Compound; Symmetry; Case; Method; Remark; Result
Be-Mn-Ru compound Be3MnRu2; P4/mmm; -; ML-r2SCAN; -; P(E_F) -2 %
AsClF6Hg; P1; -; ML-r²SCAN+rVV10; -; predicted lowest direct bandgap including spin-orbit interaction 2.69 eV
AsHf3Te3; P6_3/m; -; ML-r2SCAN; -; predicted energy gap including spin-orbit interaction 0.00 eV
ε-Fe2N-type vanadium hemicarbide; -; -; ML-r2SCAN; -; vib. free energy (1000 K) -177 meV/atom
Mg3V8Cu14Au3; P4; -; ML-r2SCAN; -; ρ_0λ product 22.1 ×10⁻¹⁶ Ω m²
strontium calcium iridium oxide (Sr3CaIrO6); R-3c; -; ML-r2SCAN; -; heat capacity per unit mass at constant volume and 298 K 0.390 J/(g K)
AlAsS4; P222; at 300 K; ML-r2SCAN; -; phonon thermal diffusivity D_ph 2.25 mm²/s
scandium nickel boride (Sc4NiB14); P4/mnc; -; ML-r2SCAN; -; bulk modulus B 202 GPa
Hf-Pd-Cu compound Hf8PdCu3; R-3m; -; ML-r2SCAN; -; interband ε_2 at 0.5 eV 66
BrN47W24; P1; -; ML-r²SCAN shifted to the HSE06 gap; -; optical anisotropy Δn in the long-wavelength limit 0.063
MgNNbO2; Cc; -; ML-r2SCAN; -; predicted energy gap including spin-orbit interaction 2.58 eV
amorphous Ta0.92Sc0.08OxNy (N/(N+O) = 0.07); -; -; ML-r²SCAN+rVV10; a learned potential made the glass; mean bond length ⟨d⟩ 1.986 Å